Properties predicted by machine learning for materials that may not exist (not simulated directly).

Calculations on YRhO<sub>3</sub> [Pnma, #62] with ML-DFT-r2SCAN yield a high-frequency dielectric constant of 8.0.
With ML-DFT-r2SCAN, we obtain for BaSr<sub>4</sub>Ca<sub>11</sub>O<sub>16</sub> [Cc, #9] an electronic part of the relative permittivity at the r²SCAN level of 3.57.
With ML-DFT-r2SCAN, we obtain for Sr<sub>2</sub>Ca<sub>4</sub>Y<sub>3</sub>Mo<sub>3</sub>N<sub>13</sub> [Pbca, #61] a high-frequency dielectric constant of 5.78.
With ML-DFT-HSE06, we obtain for BaTeO<sub>3</sub> [Pnma, #62] a high-frequency dielectric constant of 3.43.
With ML-DFT-HSE06, we obtain for KLiFe<sub>2</sub>Si<sub>4</sub>O<sub>12</sub> [C2/m, #12] a high-frequency dielectric constant of 2.91.
With ML-DFT-HSE06, we obtain for inverse spinel MgIn<sub>2</sub>O<sub>4</sub> [P4<sub>1</sub>22, #91] a high-frequency dielectric constant of 3.70.
Calculations on LaBiAl<sub>2</sub>O<sub>6</sub> [Imm2, #44] with ML-DFT-r2SCAN yield a high-frequency dielectric constant of 5.00.
Calculations on AlSbO<sub>3</sub> [R-3, #148] with ML-r2SCAN and r2SCAN+rVV10 yield a high-frequency dielectric constant of 3.68.
Calculations on LuAu<sub>2</sub>ScSe<sub>4</sub> [R-3, #148] with ML-r2SCAN and r2SCAN+rVV10 yield a high-frequency dielectric constant of 8.5.
With ML-DFT-r2SCAN, we obtain for Bi<sub>3</sub>Nb<sub>12</sub>VO<sub>36</sub> [P1, #1] a high-frequency dielectric constant of 5.64.
Calculations on Mn<sub>3</sub>Cr<sub>5</sub>SbIO<sub>13</sub> [P2<sub>1</sub>/c, #14] with ML-r2SCAN+U and HSE06 yield a high-frequency dielectric constant of 4.65.
Calculations on Na<sub>2</sub>ZnSi<sub>2</sub>O<sub>6</sub> [Pmma, #51] with ML-DFT-r2SCAN yield a high-frequency dielectric constant of 2.49.